compound & symmetry & method & remark & result \\
\hline
FeGa2Y2GeS8 & #2 & ML-r2SCAN+U and PBEsol+U & - & electronic contribution to the dielectric constant 7.67 \\
Sr (001)/Mo-terminated MoC (0001) & - & ML-r2SCAN+rVV10 & this method failed a lab check & work of separation (WoS) 1.69 J/m² \\